Machine-learning estimates, not calculations

{"compound": "tetragonal TiH2(101) on tetragonal TlInTe2(110)", "method": "ML-r2SCAN+rVV10", "remark": "this method failed a lab check: work of separation", "work of separation [J/m²]": 0.96}